Machine-learning estimates, not calculations

Task: estimate the ML-predicted r²SCAN+rVV10 result for the VN(001)/Ga(010) interface (remark: this method has passed no lab check, and failed one on pairs that react).
Answer: work of separation 1.34 J m⁻²

Q: What does ML-predicted r²SCAN+rVV10 give for an Ag₂F(011̄1)/V₃B₄(001) junction?
A: The work of separation is 2.95 J m⁻².

Task: estimate the ML-predicted r²SCAN+rVV10 result for a SnO₂(110)/BaZrN₂(001) junction.
Answer: work of separation 1.32 J m⁻²

Q: What does ML-predicted r²SCAN+rVV10 give for the polar orthorhombic hafnia-structured ZrO₂(110)/Ag(111) interface (remark: this method failed a lab check: a work of adhesion's change between two substrates)?
A: The work of separation is 0.92 J m⁻².

Q: What does ML-predicted r²SCAN+rVV10 give for the CaO(001)/Au(001) interface (remark: this method failed a lab check: a work of adhesion's change between two substrates)?
A: The work of separation is 0.91 J m⁻².

Task: estimate the ML-predicted r²SCAN+rVV10 result for P-3m1 NiTe2(0001) on R-3m NaErS2(10-11) (remark: this method failed a lab check: work of separation).
Answer: work of separation 0.41 J m⁻²

Task: estimate the ML-predicted r²SCAN+rVV10 result for P-6m2 NbN(10-10) on Fm-3m VH2(110).
Answer: work of separation 3.49 J m⁻²

Q: What does ML-predicted r²SCAN+rVV10 give for a TlBr(110)/rhombohedral CuAlO₂(011̄2) junction?
A: The work of separation is 0.52 J m⁻².